# Properties predicted by machine learning for possibly hypothetical materials (not first-principles results)

[ML-r2SCAN] In2SiGa (#225): average interband ε₂ between 800 and 2500 nm = 58
[ML-r2SCAN] TlSr (#221): average interband ε₂ between 800 and 2500 nm = 22
[ML-r2SCAN] Zn3ScMgYGe4 (#6): average interband ε₂ between 800 and 2500 nm = 31
[ML-r2SCAN] IrZr4N2 (#63): average interband ε₂ between 800 and 2500 nm = 38